Estimates, from a fitted model

# ML-estimated thermal conductivity [W/(cm K)]; ML-estimated formation enthalpy [eV/atom]
CsCa₄Tb₂B₃O₁₂ is 0.0188 -3.28
BaPr₂Se₄ is 0.0105 -2.25
ZnSiSb₂ is 0.128 -0.06
YAs₃O₉ is 0.0416 -2.01
Ba3Al10Te18 is 0.0075 -0.93
Al₀.₄₇PIn₀.₅₃ is 0.174 -0.52
Ag7As6S13 (R3) is 0.00431 -0.17
NiI2H2O is 0.0207 -0.66
ScCuSO is 0.0273 -2.17
HLu(MoO₄)₂ is 0.0276 -2.33
K₀.₄Rb₀.₆EuO₂ is 0.0305 -2.78
NdSSbSe₂ is 0.0093 -1.25
Ba₅Al₂Pd₆ is 0.053 -0.67
SrZrSb is 0.076 -0.86
CdSi₀.₈Ge₀.₂P₂ is 0.084 -0.26
CeSnS4 is 0.0117 -1.33